At the ML-HSE06+SOC level, the AlP₀.₀₆₂₅Sb₀.₉₃₇₅/Al₀.₄₃₇₅In₀.₅₆₂₅P interface, coherently strained to (110)-oriented AlSb (remark: this method failed a lab check) shows a hole barrier from the first layer into the second of 0.41 eV.